{"formula": "Sn3HgS4", "sg": "No. 221", "xc": "ML-r²SCAN+rVV10", "E_form [eV per atom]": -0.34}
{"formula": "CuTePt6", "sg": "No. 2", "xc": "ML-DFT-r2SCAN", "remark": "without LO-TO splitting", "highest optical phonon frequency at Γ [cm-1]": 203}
{"formula": "Re(10-10) [P63/mmc]/4H SiC(10-10) interface", "xc": "ML-r²SCAN+rVV10", "remark": "this method failed a lab check", "work of interfacial separation [J m⁻²]": 4.17}
{"formula": "LaS on an AlGaSb2(001) substrate", "xc": "ML-r²SCAN with HSE06 band edges", "remark": "this method failed a lab check", "Ec − EF at the interface [eV]": 0.59}